Lu6Mg23Sr (space group Fm-3m) by ML-DFT-r2SCAN → wavelength (dip in reflectance) 582 nm
MoO2(SeO3) (space group Cc) by ML-DFT-r2SCAN → electron density of states mass 4.4 m_e
tetragonal BrHg2AlS4 (space group I-4) by ML-DFT-r2SCAN → largest shear d 33.0 pC/N
BaBe2Cl6 (space group C2/c) by ML-r²SCAN shifted to the HSE06 gap → efficiency of an ideal solar cell 0.5 μm thick by direct absorption 0.0 %